Estimated by a model fitted to DFT

monoclinic HfO2 (space group P21/c), interstitial H next to interstitial Li | estimated HSE06 | binding energy (positive if they attract) (H_i(+1) + Li_i(+1) → H_i–Li_i(+2)): -0.09 eV
monoclinic zirconium(IV) oxide, complex formed by the Na interstitial and Y substituting for Zr | estimated HSE06 (remark: shallow levels aren't counted) | transition level above valence band (+1/0): 0.36 eV